Output of a DFT surrogate:

ML-r²SCAN with HSE06 band edges run on PbAu2F8 [I-4], O on F's site, in the growth that favours it most (remark: further charges may be stable) finished: formation energy (E_F = E_g/2) = 1.8 eV
ML-r²SCAN with HSE06 band edges run on RuW2TeO9 [#4], Y(Ru) center, in the growth environment that most promotes this defect (remark: further charges may be stable) finished: formation energy (E_F = E_g/2) = 1.5 eV
ML-r²SCAN with HSE06 band edges run on Ag4HgGe2S7 [#9], B(Hg) center, in the growth environment that most promotes this defect (remark: further charges may be stable) finished: formation energy (E_F = E_g/2) = 0.6 eV
ML-r²SCAN with HSE06 band edges run on C11H9Cl2NO5 [#2], Ge(Cl) center, in the growth environment that most promotes this defect (remark: further charges may be stable) finished: formation energy (E_F = E_g/2) = 3.1 eV
ML-r²SCAN with HSE06 band edges run on InF3 (indium(III) fluoride) [#167], Mn(In) center, in the growth environment that most promotes this defect (remark: further charges may be stable) finished: formation energy (E_F = E_g/2) = -0.2 eV
ML-r²SCAN+rVV10 with HSE06 band edges run on P2O5 (phosphorus(V) oxide) [#62], V(O) center, in the growth environment that most promotes this defect (remark: further charges may be stable) finished: formation energy (E_F = E_g/2) = 1.0 eV
ML-r²SCAN with HSE06 band edges run on AgGaGeS4 (silver gallium germanium sulfide) [#82], Cu(Ge) center, in the growth environment that most promotes this defect (remark: further charges may be stable) finished: formation energy (E_F = E_g/2) = 1.3 eV
ML-r²SCAN with HSE06 band edges run on monoclinic Ba2BiSbO6, Te(Sb) center, in the growth environment that most promotes this defect (remark: further charges may be stable) finished: formation energy (E_F = E_g/2) = 0.5 eV
ML-r²SCAN+rVV10 with HSE06 band edges run on calcium manganese phosphide CaMn2P2 [#164], Co(Mn) center, in the growth environment that most promotes this defect (remark: further charges may be stable) finished: formation energy (E_F = E_g/2) = 0.8 eV
ML-r²SCAN+rVV10 with HSE06 band edges run on Ba2OTe [#129], H(i) center, in the growth environment that most promotes this defect (remark: further charges may be stable) finished: formation energy (E_F = E_g/2) = 0.6 eV
ML-r²SCAN with HSE06 band edges run on ZnP2S6 [C2/c], Li on Zn's site, in the growth that favours it most (remark: further charges may be stable) finished: formation energy (E_F = E_g/2) = -0.1 eV
ML-r²SCAN with HSE06 band edges run on KZn2(BO3)Cl2 [#155], V(K) center, in the growth environment that most promotes this defect (remark: further charges may be stable) finished: formation energy (E_F = E_g/2) = 0.5 eV
ML-r²SCAN with HSE06 band edges run on PdS [P42/m], interstitial H, in the growth that favours it most (remark: further charges may be stable) finished: formation energy (E_F = E_g/2) = 0.3 eV
an ML model of the study of a defect (r²SCAN+rVV10, against HSE06's band edges) run on lead platinum iodide PbPtI6 [#15], O(i) center (remark: further charges may be stable) finished: defect formation energy for a midgap Fermi level, minimized over the allowed atomic chemical potentials = 1.5 eV
ML-r²SCAN+rVV10 with HSE06 band edges run on La10Se19 [P42/n], I on Se's site, in the growth that favours it most (remark: further charges may be stable) finished: formation energy (E_F = E_g/2) = 0.8 eV
an ML model of the study of a defect (r²SCAN+rVV10, against HSE06's band edges) run on mercury cadmium telluride HgCdTe2 [#115], H(i) center (remark: further charges may be stable) finished: defect formation energy for a midgap Fermi level, minimized over the allowed atomic chemical potentials = 1.4 eV